{"formula": "cubic Laves phase YPt2(100) grown on trigonal Y2S3(0001), lattice match 2", "xc": "ML-r2SCAN+rVV10", "remark": "this method failed a lab check", "work of separation per unit area [J/m2]": 1.32}
{"formula": "orthorhombic SrH2(011) grown on emplectite BiCuS2(001)", "xc": "ML-r2SCAN+rVV10", "remark": "this method failed a lab check", "work of separation per unit area [J/m2]": 0.97}
{"formula": "hexagonal NiAs(10-10) grown on cubic Tl2PtCl6(100), lattice match 3", "xc": "ML-r2SCAN+rVV10", "remark": "this method failed a lab check", "work of separation per unit area [J/m2]": 0.26}
{"formula": "tetragonal CsAuCl3(001) grown on wurtzite-stannite Cu2HgSiSe4(110)", "xc": "ML-r2SCAN+rVV10", "remark": "this method failed a lab check", "work of separation per unit area [J/m2]": 0.24}
{"formula": "cubic InAs(110) grown on tetragonal BaTiO3(100)", "xc": "ML-r2SCAN+rVV10", "remark": "this method failed a lab check", "work of separation per unit area [J/m2]": 0.57}
{"formula": "cubic SrS(100) grown on cubic CoAl2O4(110)", "xc": "ML-r2SCAN+rVV10", "remark": "this method failed a lab check", "work of separation per unit area [J/m2]": 0.89}
{"formula": "Pnnm FeAs2(010) on Pa-3 MgSe2(100)", "xc": "ML-r2SCAN+rVV10", "remark": "this method failed a lab check", "work of separation per unit area [J/m2]": 0.73}
{"formula": "monoclinic HfZrO4(001) [ferroelectric hafnia (100)] grown on cubic CdTe(111)B", "xc": "ML-r2SCAN+rVV10", "remark": "this method failed a lab check", "work of separation per unit area [J/m2]": 0.51}
{"formula": "F-43m BP(110) on Pbca ZnAs(001)", "xc": "ML-r2SCAN+rVV10", "remark": "this method failed a lab check", "work of separation per unit area [J/m2]": 1.18}
{"formula": "tetragonal AgInS2(101) grown on rhombohedral ZrCl2(0001)", "xc": "ML-r2SCAN+rVV10", "remark": "this method failed a lab check", "work of separation per unit area [J/m2]": 0.20}
{"formula": "hexagonal BeO(11-20) grown on cubic ScSe(100)", "xc": "ML-r2SCAN+rVV10", "remark": "this method failed a lab check", "work of separation per unit area [J/m2]": 0.66}
{"formula": "CsCl-type HoMg(100) grown on matlockite-type CaHBr(001)", "xc": "ML-r2SCAN+rVV10", "remark": "this method failed a lab check", "work of separation per unit area [J/m2]": 0.38}
{"formula": "trigonal InSiTe3(0001) grown on orthorhombic GeS(100)", "xc": "ML-r2SCAN+rVV10", "remark": "this method failed a lab check", "work of separation per unit area [J/m2]": 0.30}
{"formula": "cubic TiN(100) grown on chalcopyrite CuBS2(101)", "xc": "ML-r2SCAN+rVV10", "remark": "this method failed a lab check", "work of separation per unit area [J/m2]": 1.07}
{"formula": "Pm-3m TmAu(111) on P63/mmc MoSe2(0001)", "xc": "ML-r2SCAN+rVV10", "remark": "this method failed a lab check", "work of separation per unit area [J/m2]": 1.16}
{"formula": "α-Co2Si(100) grown on cubic BP(110)", "xc": "ML-r2SCAN+rVV10", "remark": "this method failed a lab check", "work of separation per unit area [J/m2]": 3.80}
{"formula": "hexagonal Hf5Ge3(10-10) grown on cubic GaAs(110)", "xc": "ML-r2SCAN+rVV10", "remark": "this method failed a lab check", "work of separation per unit area [J/m2]": 2.57}
{"formula": "hexagonal YSi2(10-10) grown on orthorhombic MoO3(100)", "xc": "ML-r2SCAN+rVV10", "remark": "this method failed a lab check", "work of separation per unit area [J/m2]": 1.16}
{"formula": "F-43m CuBr(110) on Fd-3m Ge(111)", "xc": "ML-r2SCAN+rVV10", "remark": "this method failed a lab check", "work of separation per unit area [J/m2]": 0.94}
{"formula": "I4/mmm Cs2HgO2(001) on F-43m BAs(110)", "xc": "ML-r2SCAN+rVV10", "remark": "this method failed a lab check", "work of separation per unit area [J/m2]": 0.26}
{"formula": "body-centered cubic Mo(100) grown on hexagonal GaS(0001)", "xc": "ML-r2SCAN+rVV10", "remark": "this method failed a lab check", "work of separation per unit area [J/m2]": 1.70}
{"formula": "tetragonal TiAl3(101) grown on cubic Tl2PtCl6(100), lattice match 3", "xc": "ML-r2SCAN+rVV10", "remark": "this method failed a lab check", "work of separation per unit area [J/m2]": 1.07}
{"formula": "trigonal Sb2Te(0001) grown on cubic BP(110)", "xc": "ML-r2SCAN+rVV10", "remark": "this method failed a lab check", "work of separation per unit area [J/m2]": 0.61}
{"formula": "cubic GaAs(110) grown on HgZrO3(001) [Pbam]", "xc": "ML-r2SCAN+rVV10", "remark": "this method failed a lab check", "work of separation per unit area [J/m2]": 1.02}
{"formula": "I4/m Nb21S8(110) on P63/mmc InSe(0001)", "xc": "ML-r2SCAN+rVV10", "remark": "this method failed a lab check", "work of separation per unit area [J/m2]": 2.03}
{"formula": "cubic NaBr(110) grown on SnSe(111) [Cmcm]", "xc": "ML-r2SCAN+rVV10", "remark": "this method failed a lab check", "work of separation per unit area [J/m2]": 0.34}
{"formula": "F-43m InP(110) on R-3m MgB9N(0001)", "xc": "ML-r2SCAN+rVV10", "remark": "this method failed a lab check", "work of separation per unit area [J/m2]": 1.75}
{"formula": "Fm-3m Rh(111) on Im-3m Mo(100)", "xc": "ML-r2SCAN+rVV10", "remark": "this method failed a lab check", "work of separation per unit area [J/m2]": 5.26}
{"formula": "C2/m In2Ge2O7(111) on P63mc CdS(10-10)", "xc": "ML-r2SCAN+rVV10", "remark": "this method failed a lab check", "work of separation per unit area [J/m2]": 0.93}
{"formula": "P21/m PbTi3O7(001) on P2/c MgWO4(010)", "xc": "ML-r2SCAN+rVV10", "remark": "this method failed a lab check", "work of separation per unit area [J/m2]": 1.00}
{"formula": "Ibam Ba2ZnAs2(110) on P63/mmc Ru(0001)", "xc": "ML-r2SCAN+rVV10", "remark": "this method failed a lab check", "work of separation per unit area [J/m2]": 1.61}
{"formula": "α-Al(100) grown on trirutile-type Bi2MgO6(110)", "xc": "ML-r2SCAN+rVV10", "remark": "this method failed a lab check", "work of separation per unit area [J/m2]": 5.92}